Formula & Space group & Method & V/N [Å³ per atom] \\
\hline
MgIn2SnSb4 & I-4 & ML-rev-vdW-DF2 & 34.6 \\
KYSn$_{2}$O$_{6}$ & P$\bar{3}$1m & ML-r²SCAN0 & 16.0 \\